Calculated results with some random noise added

We ran approximate HSE06 on a vacancy of N next to interstitial H in cubic BN (remark: v_N–H_i(-1) can rearrange into a lower defect; v_N–H_i can rearrange into a lower defect) and found that its E(0/-1) − E_VBM is 5.37 eV.
When the As_N-Li_Ga pair in alpha-GaN is calculated with approximate HSE06 (remark: As_N–Li_Ga(+4) can rearrange into a lower defect; As_N–Li_Ga(+4) may not be converged; As_N–Li_Ga(+2) can rearrange into a lower defect; As_N–Li_Ga(+2) has rearranged away from the named sites; As_N–Li_Ga can rearrange into a lower defect; a lower state of As_N–Li_Ga(+4) may be missing), the transition level above valence band (+4/+2) is 0.22 eV.
We ran approximate HSE06 on the Be_Si-Be_Si pair in 4H-SiC (remark: Be_Si–Be_Si can rearrange into a lower defect) and found that its transition level above valence band (-2/-3) is 1.79 eV.
We ran approximate HSE06 on Mg on Al's site next to Si on Al's site in α-Al2O3 and found that its binding energy (positive if they attract) (between neutral defects) is 7.33 eV.
When the C_O-Ge_Ga pair in monoclinic Ga2O3 is calculated with approximate HSE06 (remark: the host may rearrange around C_O–Ge_Ga(+7); C_O–Ge_Ga(+7) may not be converged; C_O(+5) may not be converged), the pair binding energy at total charge +7 is -0.86 eV.
We ran approximate HSE06 on arsenic on the silicon site next to a fluorine interstitial in diamond cubic Si [Fd-3m] and found that its fixed-charge binding energy for As_Si(+1) + F_i(-1) → As_Si–F_i(0) is 0.58 eV.
We ran approximate HSE06 on lanthanum on the hafnium site paired with strontium in place of one hafnium atom in m-HfO2 and found that its binding energy (positive if they attract) (La_Hf(-1) + Sr_Hf(-2) → La_Hf–Sr_Hf(-3)) is -0.15 eV.
When vacancy-assisted As on P sites (with V_P) [+1] in zinc-blende GaP is calculated with approximate HSE06, the migration barrier (in all three dimensions) is 2.77 eV.